Neural-network predictions for known or invented materials (not simulated directly):

hexagonal NaCa3Os2O9 [P6_3/mmc, no. 194] | ML-r²SCAN | optical absorption per unit volume of a small spherical particle in water between 700 and 1350 nm 2.67 μm²/μm³
hexagonal Ti4C2SbSe [P-6m2, no. 187] | ML-r²SCAN | optical absorption per unit volume of a small spherical particle in water between 700 and 1350 nm 5.40 μm²/μm³
BaNi2Zn2 [I4/mmm] | ML-r²SCAN | optical absorption per unit volume of a small spherical particle in water between 700 and 1350 nm 5.55 μm²/μm³
TaTi14Sb [P4/mmm] | ML-r²SCAN | optical absorption per unit volume of a small spherical particle in water between 700 and 1350 nm 4.83 μm²/μm³
Ba2AgZn4Sb3 [P-4m2] | ML-r²SCAN | optical absorption per unit volume of a small spherical particle in water between 700 and 1350 nm 4.99 μm²/μm³
tetragonal Au4Fe2SnGe [P4/mmm, no. 123] | ML-r²SCAN | optical absorption per unit volume of a small spherical particle in water between 700 and 1350 nm 3.52 μm²/μm³
monoclinic Ba5Ca4Ga6CoRh [C2/c, no. 15] | ML-r²SCAN | optical absorption per unit volume of a small spherical particle in water between 700 and 1350 nm 6.51 μm²/μm³
tetragonal Ca2RuGaSi [P4/mmm, no. 123] | ML-r²SCAN | optical absorption per unit volume of a small spherical particle in water between 700 and 1350 nm 6.49 μm²/μm³